crystal & space group & system & functional & remark & result \\
\hline
amorphous Ga38Sb22Si9S31 & - & - & ML-r2SCAN+D3 & a learned potential made the glass & energy of formation -0.3 eV/atom \\
amorphous Pb-doped Nb2O5 (24 cation % Pb) & - & - & ML-r2SCAN+rVV10 & a learned potential made the glass & elastic modulus (E) 52 GPa \\
SnNa2As2 & R-3 & - & ML-r2SCAN and r2SCAN+rVV10 & - & εs 14 \\
In2LaN3 & Cmc21 & - & ML-r2SCAN, averaged at 300 K, over all directions & - & direction-averaged hole mass 1.7 m_e \\
amorphous arsenic-tellurium-sulfur (34 at.% As, 45 at.% Te and 21 at.% S) & - & - & ML-r2SCAN+rVV10 & a learned potential made the glass & elastic modulus (E) 18 GPa \\
Ge3Te2Cl6 & P-1 & - & ML-r2SCAN+rVV10 & - & hole effective mass mp* 2.4 m_e \\
Bi4P3Te & Pm & P–Bi antisite pair, charge: 0 & ML-r2SCAN+rVV10 & - & swap energy ΔE_swap for two nearby atoms 0.3 eV \\
cubic potassium manganese fluoride (100) on top of trigonal lanthanum oxide (01-11) & - & - & ML-r2SCAN+rVV10 & this method failed a lab check & work of separation 1.2 J/m2 \\
amorphous Si37.81Bi0.77O30.71N30.71 & - & - & ML-r2SCAN+rVV10 & a learned potential made the glass & formation energy E_f -1.9 eV/atom \\
cubic aluminum (110) on top of monoclinic tantalum oxynitride (100) & - & - & ML-r2SCAN+rVV10 & this method failed a lab check & work of separation 1.6 J/m2 \\
SrPu3P3O12 & Imma & - & ML-r2SCAN+U & - & estimated band-gap energy 1.2 eV \\
RhMoCr3Al7Hf & P1 & - & ML-r2SCAN, quasi-harmonic to first order & - & αV/3 at 300 K (r2SCAN) 10 ppm/K \\
amorphous Ga19S81 & - & - & ML-r2SCAN+rVV10 & a learned potential made the glass & formation energy E_f -0.2 eV/atom \\
In0.1875Al0.125Ga0.6875As/AlAs on AlP0.875Sb0.125(110) & - & - & ML-HSE06 + SOC & this method failed a lab check & conduction band offset ΔEc (positive if lower in the first layer) -0.2 eV \\
TiY2N2(101) & I4/mmm & - & ML-PBEsol & - & work function Φ 2.9 eV \\
junction between SiSn (Sn content 9.375%) and SiGe (Ge content 68.75%), strained to Si (001) & - & - & ML-HSE06 + SOC & this method failed a lab check & conduction band offset ΔEc (positive if lower in the first layer) 0.3 eV \\